Estimated by a model fitted to DFT

When cubic TiRu(100) on top of orthorhombic CaAg(001) is calculated with ML-r2SCAN+rVV10, the work of separation is 2.58 J/m².

When B2 LiTl(110) on top of cubic CaO(100) is calculated with ML-r2SCAN+rVV10 (remark: this method failed a lab check: work of separation), the work of separation is 0.81 J/m².